formula; symmetry; functional; result
monoclinic O₆SiZr₂; C2/m, No. 12; ML-r²SCAN+rVV10, averaged at 300 K; direction-averaged hole mass 2.28 mₑ
monoclinic CrCsNO₉U; P2₁/c, No. 14; ML-r2SCAN; effective mass of holes 16.2 mₑ
monoclinic AlCs₂Se₄Tl; C2, No. 5; ML-r²SCAN+rVV10; effective mass of holes 1.86 mₑ
tetragonal HfO₁₂Pd₂Po₂Zr; P4₂/mnm, No. 136; ML-r2SCAN; effective mass of holes 2.01 mₑ
trigonal As₆Ca₁₀O₂₄Se; P3̄, No. 147; ML-r2SCAN; effective mass of holes 19.8 mₑ
monoclinic Mo₂O₅Sr₂; C2/c, No. 15; ML-r2SCAN; effective mass of holes 3.08 mₑ
orthorhombic CsScSeTe₂Zn; Cmcm, No. 63; ML-r²SCAN+rVV10; effective mass of holes 0.42 mₑ
trigonal Ba₂O₃Sr; P3̄m1, No. 164; ML-r2SCAN; effective mass of holes 1.54 mₑ
monoclinic I₄KSb; C2/m, No. 12; ML-r²SCAN+rVV10; effective mass of holes 1.26 mₑ
Ca2SrI6; P1; ML-r²SCAN+rVV10; effective mass of holes 1.79 mₑ
triclinic C₁₀H₂₈Cl₄In₄O₄; P1̄, No. 2; ML-r²SCAN+rVV10; effective mass of holes 8.3 mₑ
orthorhombic Ag₂O₈Sr₅; Imma, No. 74; ML-r2SCAN; effective mass of holes 1.98 mₑ
triclinic AgBr₄; P1, No. 1; ML-r²SCAN+rVV10; effective mass of holes 2.52 mₑ
monoclinic F₅O₇RbW₃; C2/m, No. 12; ML-r²SCAN+rVV10; effective mass of holes 3.4 mₑ
BaCuSeO6; C2; ML-r²SCAN+U; effective mass of holes 10.1 mₑ
rhombohedral F₆ZnZr; R3̄m, No. 166; ML-r²SCAN+U; effective mass of holes 1.95 mₑ